Surrogate-model predictions

## I-42m Ag2BaGeS4(001) on P63/mmc K3As(0001)
ML-estimated r2SCAN+rVV10 results
interface separation energy: 0.67 J m-2

## half-Heusler NbFeSb (110) covered by cubic MgAg (110)
ML-estimated r2SCAN+rVV10 results
remark: this method failed a lab check: work of separation
interface separation energy: 2.27 J m-2